* Cr2Be23YTeO30 in C2, monoclinic: ML-r2SCAN+U hole mass 14 m_e
* Fe5Zn4Ta2AsO18 in Ama2, orthorhombic: ML-r²SCAN hole mass 7 m_e
* Al5Ag16B10RhO32 in P1, triclinic: ML-r2SCAN+rVV10 hole mass 9 m_e
* Cd2Ag2RbBr7 in I4/mmm, tetragonal: ML-r2SCAN+rVV10 hole mass 1.0 m_e
* Zn5Al4B6Se10S10 in R3m, rhombohedral: ML-r2SCAN+rVV10 hole mass 1.1 m_e
* ScRb2K3O4 in P2/m, monoclinic: ML-r2SCAN+rVV10, averaged at 300 K mean hole mass 8 mₑ
* C6H5O7PSSn2 in P-1, triclinic: ML-r2SCAN+rVV10 hole mass 4 m_e
* Ni2Bi2S5 in C2/m, monoclinic: ML-r2SCAN+rVV10 hole mass 0.9 m_e